Predictions of a model fitted to DFT for possibly hypothetical materials (not calculations):

SrSnO$_{3}$/SrTiO$_{3}$ heterostructure, (001) orientation, at the in-plane lattice constant of KTaO$_{3}$ by an ML model of a dielectric-dependent hybrid with spin–orbit coupling (remark: this method failed a lab check) -> conduction band offset (SrTiO$_{3}$ relative to SrSnO$_{3}$) -0.1 eV